Read every value below as a machine-learned estimate of what the stated method would give, not as a calculation or measurement. Some random noise has been added.

Within the ML-HSE06 approximation, the pairwise binding energy for In at a site normally held by Hf with the Fe-on-Hf substitution as its nearest neighbour in Hf0.5Zr0.5O2 in hafnia's polar orthorhombic form, with Hf and Zr in alternate (001) planes (remark: all defects neutral) takes the value about 0.8 eV.
For reference, the ML-HSE06 neutral-pair binding energy for the Ag_i defect and a single Pt atom replacing Sn side by side in litharge-type SnO is about 1.6 eV.
The ML-HSE06 binding energy (separated minus paired, all defects neutral) for the centre in In0.5Ga0.5As, with In and Ga in alternate (001) planes (the real alloy is mostly random) resulting from the capture of the Nb_i defect by the As monovacancy is about 2.30 eV.
At the ML-HSE06 level, the defect binding energy (pair and separate parts all uncharged, positive means bound) for a pair of adjacent defects in diamond comprising substitutional In and Hf on the C sublattice is about 0.65 eV.
The neutral-pair binding energy for substitutional O on the Se site directly beside interstitial B in WSe2 (P63/mmc), according to ML-HSE06, is 1.74 eV.
Entry for InGaAs2 containing the V_Ga defect and one Zr atom in an interstitial position as nearest neighbours: ML-HSE06 defect binding energy (pair and separate parts all uncharged, positive means bound) = 3.6 eV.
This section concerns substitutional Li on the Hf site next to an extra Hf atom between lattice sites in monoclinic HfO2, whose pairing energy (isolated neutral defects minus neutral pair, positive if bound) in ML-HSE06 is 9.49 eV.
What does ML-HSE06 give for the pairwise binding energy of a pair of adjacent defects in MgO comprising a single vanadium interstitial and Ag substituting for Mg (remark: all defects neutral)? about 6.0 eV.
If you need the pair binding energy (neutral charge states, negative if unbound) for an extra Cr atom between lattice sites and vanadium substituting for Be side by side in wurtzite BeO, ML-HSE06 gives 2.2 eV.
The predicted binding energy (energy released when two neutral defects form a neutral pair) for the S interstitial paired with Mn substituting for In at nearest-neighbour distance in InGaZnO4 (P2/m), using ML-HSE06, is 1.23 eV.
Density functional theory with ML-HSE06 puts the pairing energy (isolated neutral defects minus neutral pair, positive if bound) for the nearest-neighbour pair of the Br-on-S substitution and P occupying one S site in monolayer WS2 at 2.5 eV.
